# ML estimates for real and hypothetical materials (not calculations)

| crystal | symmetry | theory | predicted band gap [eV] |
|---|---|---|---|
| Ba2LaYPd4 | P2/c | ML-r²SCAN | 0.0 |
| ILiSrTe | R-3m | ML-r2SCAN+rVV10 | 3.2 |
| InO$_3$Si$_2$Y$_6$ | P2/m | ML-r2SCAN+rVV10 | 0.0 |
| Ga$_3$Mo$_3$Na$_2$S$_7$ | P-1 | ML-r²SCAN | 0.2 |